Surrogate-model predictions

crystal	symmetry	case	theory	binding energy (positive if they attract) (Mo_Al(-1) + Cu_i(-1) → Mo_Al–Cu_i(-2)) [eV]
α-Al2O3	R-3c	Mo substituting for Al paired with interstitial Cu	ML-predicted HSE06	1.54